Machine-learning estimates, not calculations

ordered Hf₀.₅Zr₀.₅O₂ in Pc, Br–Mg complex (Br_O–Mg_Zr), modeled as an ordered alloy by ML-predicted DFT-HSE06 => E_bind ((Br_O-Mg_Zr)′ from Br_O• + Mg_Zr′′, energy released on pairing) 1.2 eV
alpha-aluminium oxide in R3̄c, F–C complex (F_O–Cᵢ) by ML-estimated DFT-HSE06 => E_bind ((F_O-Cᵢ)′ from F_O• + Cᵢ′′, energy released on pairing) 1.89 eV